The following values are all machine-learning estimates of the named functional's results, rather than calculations or measurements. Some random noise has been added.

Result for the Pt_i-Co_Ge complex in α-germanium, ML-predicted HSE level, pairing energy (neutral defects, isolated defects minus complex): 1.4 eV.
Property: bulk-to-interface transfer energy (dopant energy at the best interface site minus that in the semiconductor); system: In on a host lattice site at the Si(111) face beneath a layer of TaB2 (remark: an idealized interface); ML-predicted r²SCAN value: -1.59 eV.
Within ML-predicted r²SCAN, the best-site segregation energy for the TaPt2 (relaxed from COD 1523693)/Si(001) heterointerface hosting one S atom in place of a host Si atom (remark: an idealized interface) comes to -2.5 eV.
Our ML-predicted r2SCAN+rVV10 estimate of the work of separation after relaxation for an interface holding C impurities at 4.9e14 cm⁻² between Sn(100) and β-gallia-structured Ga2O3(100) (remark: this method failed a lab check: a work of adhesion's change between two substrates) is 0.3 J/m².
The ML-predicted HSE binding energy (positive if they attract) (between neutral defects) for a substitutional P atom neighboring an interstitial Li atom in germanium is 0.6 eV.
Checked the ML-predicted HSE binding energy (> 0 is attractive) for neutral defects for the Bi–Fe complex ($\mathrm{Bi_{Si}}$–$\mathrm{Fe_{Si}}$) in zinc-blende SiGe (alloy in an ordered configuration) and got 1.68 eV.
The ML-predicted HSE data give the E_bind for neutral pair from neutral constituents (energy released on pairing) for Re on Ge's site next to interstitial S in zinc-blende SiGe (F-43m, an ordered alloy) as 0.9 eV.
